Estimated by a model fitted to DFT

formula  method  remark  work of separation [J/m^2]
Cu3Ge (100) deposited on Pd3Te2 (010)  ML-r2SCAN+rVV10  -  1.92
Pnma YFeO3(100) on Fm-3m CeO2(110)  ML-r2SCAN+rVV10  -  1.65
Pd4Se (100) deposited on ZnTiO3 (0001)  ML-r2SCAN+rVV10  this method failed a lab check: work of separation  1.42
Rh (110) deposited on MgH2 (110)  ML-r2SCAN+rVV10  this method failed a lab check: work of separation  2.45